ML-r2SCAN+rVV10 shifted to the HSE06 gap gives K$_{2}$Se (P6$_{3}$/mmc, hexagonal) a refractive index at 589 nm (along c) of 2.07.
ML-DFT-r2SCAN gives Ir$_{2}$Si (P$\bar{6}$2m, hexagonal) an elastic constant (C44) of 109.5 GPa.